| Compound | Space group | Method | Predicted band gap [eV] |
|---|---|---|---|
| NbCaO2N | No. 99 | ML-HSE06 | 2.5 |